These calculated values have been blurred a little, so none is exact.

The binding energy (positive if they attract) (Nb_Hf(+1) + v_Hf(0) → Nb_Hf–v_Hf(+1)) that approximate hybrid DFT (HSE06) assigns to the niobium-vacancy pair (NbHf–VHf) in monoclinic HfO2 (remark: the host may rearrange around Nb_Hf–v_Hf(+1); Nb_Hf–v_Hf can rearrange into a lower defect; the host may rearrange around v_Hf(0)) is 0.75 eV.
If approximate hybrid DFT (HSE06) is used for Sr on Hf's site next to Y on Hf's site in HfZrO4 (Pc, an ordered alloy), the resulting binding energy (positive if they attract) (Sr_Hf(0) + Y_Hf(-1) → Sr_Hf–Y_Hf(-1)) is 0.5 eV.
For the phosphorus-vacancy pair (PSi–VSi) in zinc-blende SiC (remark: P_Si–v_Si can rearrange into a lower defect; v_Si can rearrange into a lower defect), the approximate DFT (r2SCAN) binding energy (positive if they attract) (P_Si(+1) + v_Si(-1) → P_Si–v_Si(0)) is 0.45 eV.
With the approximate PBE0 functional, the binding energy (positive if they attract) (Ca_La(-1) + v_O(+1) → Ca_La–v_O(0)) for the calcium-vacancy pair (CaLa–VO) in rhombohedral LaAlO3 works out to 0.35 eV.
This section concerns the carbon-lanthanum pair (CO–LaHf) in monoclinic HfO2, whose binding energy (positive if they attract) (C_O(+1) + La_Hf(-1) → C_O–La_Hf(0)) in approximate DFT (r2SCAN) is 0.4 eV.
